Surrogate-model predictions

{"formula": "PdHg(101)/PtP2(100) interface", "xc": "ML-predicted r2SCAN+rVV10", "remark": "this method failed a lab check: work of separation", "work of separation [J/m²]": 1.93}
{"formula": "CaTi2O4(010)/CuTe(001) interface", "xc": "ML-predicted r2SCAN+rVV10", "work of separation [J/m²]": 1}